Machine-learning estimates, not calculations

ML-predicted r2SCAN+rVV10 run on hexagonal MgB2(10-10) with a cubic Nb3Ge(111) overlayer finished: work of separation = 6.52 J/m²
ML-predicted r2SCAN+rVV10 run on cubic V3Si(100) with a CrB-type TaB(010) overlayer finished: work of separation = 5.67 J/m²
ML-predicted r2SCAN+rVV10 run on C2/c BiVO4(110) on I41/a CaMoO4(101) finished: work of separation = 1.36 J/m²
ML-predicted r2SCAN+rVV10 run on Fm-3m Pt(111) on I4/mmm TiGa3(001) finished: work of separation = 4.45 J/m²
ML-predicted r2SCAN+rVV10 run on hexagonal SrCuAs(10-10) with a tetragonal Rb2CaH4(001) overlayer finished: work of separation = 0.75 J/m²
ML-predicted r2SCAN+rVV10 run on cubic MgAg(110) with a cubic TiIr3(110) overlayer finished: work of separation = 3.57 J/m²
ML-predicted r2SCAN+rVV10 run on vacancy-ordered double perovskite Cs2ZrCl6(110) with a monoclinic Cu2GeS3(010) overlayer finished: work of separation = 0.28 J/m²
ML-predicted r2SCAN+rVV10 run on tetragonal BaSe3(100) with a chalcopyrite AgAlTe2(101) overlayer finished: work of separation = 0.35 J/m²
ML-predicted r2SCAN+rVV10 run on cubic BAs(110) with a CsCl-type YbIn(110) overlayer (remark: this method failed a lab check: work of separation) finished: work of separation = 1.76 J/m²
ML-predicted r2SCAN+rVV10 run on MAX-phase Zr2InN(0001) with a cementite-type Cr3C(010) overlayer finished: work of separation = 4.92 J/m²
ML-predicted r2SCAN+rVV10 run on R-3c Ni3C(01-12) on P63/mmc Co(10-10) finished: work of separation = 3.67 J/m²
ML-predicted r2SCAN+rVV10 run on tetragonal Zr5Te4(110) with a tetragonal PdHg(111) overlayer finished: work of separation = 1.67 J/m²
ML-predicted r2SCAN+rVV10 run on orthorhombic Sb2Se3(100) with a face-centered cubic Ag(110) overlayer (remark: this method failed a lab check: work of separation) finished: work of separation = 0.76 J/m²
ML-predicted r2SCAN+rVV10 run on trigonal CaZn2P2(0001) with a cubic AlAs(111)A overlayer finished: work of separation = 1.3 J/m²
ML-predicted r2SCAN+rVV10 run on orthorhombic Bi2TeO5(100) with a tetragonal Cu2CdSnS4(001) overlayer finished: work of separation = 0.41 J/m²
ML-predicted r2SCAN+rVV10 run on L12 Ni3Si(100) with an α-W(110) overlayer finished: work of separation = 5.56 J/m²
ML-predicted r2SCAN+rVV10 run on orthorhombic LiC(101) with a trigonal Nd2O2Se(01-11) overlayer finished: work of separation = 0.94 J/m²
ML-predicted r2SCAN+rVV10 run on orthorhombic Sb2Se3(100) with an orthorhombic CaAg(001) overlayer (remark: this method failed a lab check: work of separation) finished: work of separation = 1.41 J/m²
ML-predicted r2SCAN+rVV10 run on CsCl-type SmRh(100) with a tetragonal ZrSiSe(001) overlayer finished: work of separation = 2.12 J/m²
ML-predicted r2SCAN+rVV10 run on Pm-3n Nb3Au(100) on I4/mmm TiAl3(112) finished: work of separation = 4.04 J/m²
ML-predicted r2SCAN+rVV10 run on Cmcm CaTi2O4(001) on I-42m NiSi3P4(102) (remark: this method failed a lab check: work of separation) finished: work of separation = 1.58 J/m²
ML-predicted r2SCAN+rVV10 run on hexagonal Ta2GaC(0001) with an orthorhombic W2C(010) overlayer finished: work of separation = 5.62 J/m²
ML-predicted r2SCAN+rVV10 run on orthorhombic TaVO5(100) with an orthorhombic Ni2Ge(100) overlayer (remark: this method failed a lab check: work of separation) finished: work of separation = 0.7 J/m²
ML-predicted r2SCAN+rVV10 run on rhombohedral LaAlO3(10-14) with a cubic ScB12(110) overlayer (remark: this method failed a lab check: work of separation) finished: work of separation = 2.47 J/m²